Estimates for ideal, clean interfaces

Fd-3m MgCu2(100) on P-62m Pt2Ge(10-10) by estimated r2SCAN+rVV10 → interfacial work of separation 3.2 J m⁻²
copper(100)/magnesium telluride (10-10) by estimated r2SCAN+rVV10 (remark: this method failed a lab check: work of separation) → interfacial work of separation 1.1 J m⁻²
P-3m1 PdTe2(0001) on C2/c ZnSiO3(100) by estimated r2SCAN+rVV10 (remark: this method failed a lab check: work of separation) → interfacial work of separation 0.5 J m⁻²
silicon(111)/magnesium bismuthate (110) by estimated r2SCAN+rVV10 → interfacial work of separation 5.5 J m⁻²